Properties predicted by machine learning for real and hypothetical materials:

We ran ML-r²SCAN on a-La₀.₄₅Al₀.₄₄Si₀.₁₁O₁.₅₆ (remark: a learned potential made the glass) and found that its estimated gap with tail states is 4.20 eV. When a-Si₀.₅₁Mg₀.₄₉O₁.₅₁ is calculated with ML-r²SCAN (remark: a learned potential made the glass), the estimated gap with tail states is 4.26 eV. We ran ML-r²SCAN on a-Ta₀.₄₄Si₀.₄₂Ti₀.₀₇Y₀.₀₇O₂.₁₉ (remark: a learned potential made the glass) and found that its estimated gap with tail states is 3.61 eV. We ran ML-HSE06 on a-Se₀.₃₇As₀.₃₂Te₀.₂₃Sb₀.₀₈ (remark: a learned potential made the glass) and found that its estimated gap without tail states is 1.71 eV. When a-Se₀.₆Te₀.₂₄Si₀.₁₆ is calculated with ML-HSE06 (remark: a learned potential made the glass), the estimated gap without tail states is 1.95 eV. When a-Si₀.₇₇La₀.₁₃Ta₀.₁Ox is calculated with ML-HSE06 (remark: a learned potential made the glass), the estimated gap with tail states is 5.56 eV. We ran ML-r2SCAN+D3 on a-Se₀.₆₇Sb₀.₁₂Ge₀.₁₂Te₀.₀₉ (remark: a learned potential made the glass) and found that its estimated gap without tail states is 1.40 eV. When amorphous silicon aluminum oxynitride (Si₀.₇₈Al₀.₂₂O₁.₃₇₅N₀.₃₄₄) is calculated with ML-r²SCAN (remark: a learned potential made the glass), the estimated gap with tail states is 4.03 eV. We ran ML-r²SCAN on amorphous S67Al33 oxynitride with 24% N (remark: a learned potential made the glass) and found that its estimated gap with tail states is 3.36 eV. When amorphous silicon scandium oxynitride (Si₀.₇₆Sc₀.₂₄O₁.₆₃₇N₀.₁₆₂) is calculated with ML-HSE06 (remark: a learned potential made the glass), the estimated gap with tail states is 4.87 eV. We ran ML-r2SCAN+D3 on amorphous Ga14Si6S71As9 (remark: a learned potential made the glass) and found that its estimated gap without tail states is 1.82 eV. We ran ML-HSE06 on amorphous silicon yttrium magnesium oxynitride (Si₀.₇₃Y₀.₁₇Mg₀.₁O₁.₅₀₇N₀.₂₀₅) (remark: a learned potential made the glass) and found that its estimated gap with tail states is 4.96 eV. We ran ML-HSE06 on amorphous Ge48Si20Ga5Se27 (remark: a learned potential made the glass) and found that its estimated gap without tail states is 1.73 eV. We ran ML-HSE06 on a-Se₀.₅₁Sb₀.₂₅Ge₀.₂₄ (remark: a learned potential made the glass) and found that its estimated gap without tail states is 1.70 eV. When a-Se₀.₆₁Te₀.₂₄Si₀.₁Ga₀.₀₅ is calculated with ML-r2SCAN+D3 (remark: a learned potential made the glass), the estimated gap without tail states is 1.29 eV. When amorphous V52Ti32Si16 oxide is calculated with ML-HSE06 (remark: a learned potential made the glass), the estimated gap with tail states is 3.82 eV.